Surrogate-model predictions

formula  functional  remark  work of separation (WoS) [J m-2]
cubic Co2MnGe (110) grown on hexagonal MoC (10-10)  estimated r²SCAN+rVV10  -  4.33
tetragonal In (101) grown on monoclinic NbTe2 (20-1)  estimated r²SCAN+rVV10  -  0.66
rhombohedral NaHF2 (11-20) grown on rhombohedral RhF3 (01-12)  estimated r²SCAN+rVV10  -  1.52
cubic HoTe (100) grown on cubic TmN (100)  estimated r²SCAN+rVV10  this method failed a lab check: work of separation  0.96
hexagonal YSi2 (11-20) grown on cubic Na2S (111)  estimated r²SCAN+rVV10  this method failed a lab check: work of separation  0.45
cubic TmMg (100) grown on cubic TiPtSn (100)  estimated r²SCAN+rVV10  this method failed a lab check: work of separation  2.96
tetragonal Ta4N5 (100) grown on tetragonal TaNi2 (001)  estimated r²SCAN+rVV10  -  3.38
I4/mcm Mo5Si3(100) on Cmcm InI(010)  estimated r²SCAN+rVV10  this method failed a lab check: work of separation  1.48
hexagonal Hf (10-11) grown on hexagonal YB2 (11-20)  estimated r²SCAN+rVV10  -  3.56
P63/mmc Be(0001) on I4/mmm Cs2HgO2(001)  estimated r²SCAN+rVV10  this method failed a lab check: work of separation  0.51
monoclinic MoO2 (100) grown on hexagonal Pd2Ge (11-21)  estimated r²SCAN+rVV10  -  1.36
cubic Ni (100) grown on cubic Ca4Al6O13 (100)  estimated r²SCAN+rVV10  this method failed a lab check: work of separation  0.86